Crystal, Space group, System, Method, Remark, Result
"non-crystalline W–Cr–B (79 at.% W, 5 at.% Cr and 16 at.% B)", -, -, ML-DFT (r2SCAN), a learned potential made the glass, formation energy 0.26 eV per atom
Cs2PdClF3, Amm2, -, ML-DFT (r2SCAN), -, electronic contribution to the dielectric constant 2.52
Os₈InC₄, "I4/mmm, #139", -, ML-DFT (r2SCAN), -, ρ(300 K) 42.2 micro-ohm cm
Co₃IrPdW₃, "P3̄1m, #162", "pair of Co_Ir and Ir_Co antisite defects, charge: 0", ML-DFT (r2SCAN), -, swap energy ΔE_swap for two nearby atoms -0.22 eV
Cs₂GeB₄S₉, "C2, #5", "(201) surface plane, from the bulk band edges", ML-r2SCAN+rVV10, -, VBM depth below vacuum 5.70 eV
Al₄C₂SeS, "I4̄, #82", P replacing C, ML-r2SCAN with HSE06 band edges, further charges may be stable, E(0/1−) - E_VBM 2.58 eV
Sn3Re on amorphous HfO2 with 2 O/nm² between them, -, -, ML-DFT (r2SCAN), a learned potential made the glass; this method failed a lab check, effective work function 4.53 eV
C₁₆H₂₂N₂O₂₀P₄Zn₃, "P1̄, #2", -, ML-r2SCAN+rVV10, -, average electron effective mass 15.6 m₀
Sr₂MgSnS₄, "I4̄, #82", -, ML-DFT (r2SCAN), -, electronic contribution to the dielectric constant 5.80
Ba₃YZr₂O₉, "P3̄m1, #164", -, ML-DFT (r2SCAN), -, ΔHf -3.40 eV per atom
amorphous Hf62Si34Sr4 oxide, -, -, ML-r2SCAN+rVV10, a learned potential made the glass, mass density ρm 6.69 g/cm^3
P42/mnm RuO2(110) on P-4m2 AlGaAs2(001) [zincblende (100)], -, -, ML-r2SCAN+rVV10, this method failed a lab check, ideal work of separation 1.47 J m⁻²